Surrogate-model predictions

ML-r²SCAN+rVV10 predicts that Pm-3m HoMg (100) deposited on I4/mmm Pt2Si (100) has an ideal work of separation of 3.8 J/m².

ML-r²SCAN+rVV10 predicts that P6/mmm NbAu2 (10-11) deposited on Pnma SrHfO3 (001) (remark: this method failed a lab check: work of separation) has an ideal work of separation of 1.6 J/m².

ML-r²SCAN+rVV10 predicts that P4/mmm CoPt (001) deposited on P6_3/m LaBr3 (10-10) (remark: this method failed a lab check: work of separation) has an ideal work of separation of 0.8 J/m².

ML-r²SCAN+rVV10 gives F-43m NbRuSb (100) deposited on I-42d CuPN2 (101) an ideal work of separation of 3 J/m².

ML-r²SCAN+rVV10 gives I4/m Ti4O5 (001) deposited on I4/mmm Ba2ZrO4 (001) (remark: this method failed a lab check: work of separation) an ideal work of separation of 1.3 J/m².

ML-r²SCAN+rVV10 gives Fm-3m Pt (111) deposited on Pm-3m VIr3 (110) an ideal work of separation of 4.7 J/m².

ML-r²SCAN+rVV10 gives R-3m MoB2 (10-11) deposited on Fm-3m YSe (100) an ideal work of separation of 2.5 J/m².

ML-r²SCAN+rVV10 gives Pm-3m NdHg (110) deposited on I-43d Th3Sb4 (110) (remark: this method failed a lab check: work of separation) an ideal work of separation of 1.6 J/m².

ML-r²SCAN+rVV10 predicts that C2/m Ni3Sn4 (100) deposited on P4/mbm YB4 (100) has an ideal work of separation of 2.6 J/m².

ML-r²SCAN+rVV10 predicts that P6_3/mmc WB2 (10-12) deposited on Fm-3m SrS (100) (remark: this method failed a lab check: work of separation) has an ideal work of separation of 1 J/m².

ML-r²SCAN+rVV10 predicts that Fd-3m YNi2(110) on I4/mmm Sr4P2O(001) (remark: this method failed a lab check: work of separation) has an ideal work of separation of 1.7 J/m².

ML-r²SCAN+rVV10 predicts that I4/mmm TiGa3 (112) deposited on Pbcn BiVO4 (010) (remark: this method failed a lab check: work of separation) has an ideal work of separation of 1.3 J/m².